crystal  symmetry  case  functional  remark  result
tetragonal Li2CN2 (100) on top of orthorhombic SrSi6N8 (110), lattice match 2  -  -  ML-r²SCAN+rVV10  this method failed a lab check  work of separation 1.40 J/m2
tetragonal Y2Al2Ge2Sn  I4/mmm  -  ML-r2SCAN  -  Drude plasma energy ħΩ_p 3.57 eV
As49Te26Sb25 glass  -  -  ML-r²SCAN with HSE06's shift  a learned potential made the glass; this method failed a lab check  predicted Tauc optical gap 0.48 eV
omega-Hf  -  isolated Si solute atom  ML-r2SCAN  -  enthalpy of solution from the pure element -0.58 eV